Machine-learning estimates for possibly hypothetical materials

potassium copper oxide (K4Cu6O5) (P-62c) by ML-r2SCAN+U => shear modulus G 11.8 GPa